# Output of a DFT surrogate for known or invented materials

La5Nb5Al3Ru2 (P2_1/m) by ML-DFT-r2SCAN → total density of states (TDOS) at EF 0.81 per eV per atom
SrAg2SnSe2S2 (I-4m2) by ML-r2SCAN+rVV10 and r2SCAN → maximum energy harvesting figure of merit 0.77 GPa
Si3O4 (P4_2/mbc), at 300 K by ML-DFT-r2SCAN → percentage contribution of tunneling to thermal conductivity 3.1
CaZr6Rh2 (C2/m) by ML-DFT-r2SCAN → mean sound velocity vm 2.67 km/s
Ca4Ge8H15N5 (P2_1/c) by ML-r2SCAN+rVV10 shifted to the HSE06 gap → energy at which direct absorption first reaches 1 per micrometre 3.04 eV
HfSiS4 (C2/m), S_Si by ML-r2SCAN with HSE06 band edges (remark: further charges may be stable) → (0/-1) thermodynamic transition level below the conduction band edge 0.66 eV
Sm2O3 (Pbcn) by ML-r2SCAN shifted to the HSE06 gap + spin-orbit coupling → real refractive index (589 nm) 2.05
TeRu6Ge6 (Immm) by ML-DFT-r2SCAN → minimum plasma energy ħω_p 1.68 eV
Dy4Mn3Ga30Au (Pma2) by ML-DFT-r2SCAN → D(EF) with spin-orbit interaction 0.309 per eV per atom
Pt3Zn2Al4 (C2/m) by ML-DFT-r2SCAN → maximum Drude plasma frequency 6.52 eV
(NH4)4HgCl6 (P4/mnc) by ML-r2SCAN+rVV10 → estimated direct-gap volume deformation potential aV 0.21 eV
Ni6MoGa (P-6m2) by ML-DFT-r2SCAN → real part ε1 of the complex permittivity for 633 nm light -4.8
La5Mn2Cu (I4/mcm) by ML-DFT-r2SCAN → total density of states (TDOS) at EF 0.98 per eV per atom
RbCuMnS2 (I-4m2) by ML-DFT-r2SCAN → density of states effective mass of holes 3.90 m₀
Ba6TaNbN4F9 (Amm2) by ML-DFT-r2SCAN → electron effective mass along c 1.86 m₀
Ba8Zr8Ti7Zn8Ir (C2/m) by ML-DFT-r2SCAN → magnetization 0.016 T